In2Zn3O6 (C2)
functional: ML-r2SCAN+rVV10
formation energy: -1.72 eV per atom

junction between β-Ga2O3 and β-(InxGa1−x)2O3 (x = 0.25) on a (001) β-In0.5Ga1.5O3 substrate
functional: an ML model of a dielectric-dependent hybrid + SOC
remark: this method failed a lab check
electron barrier from the first layer into the second: -0.16 eV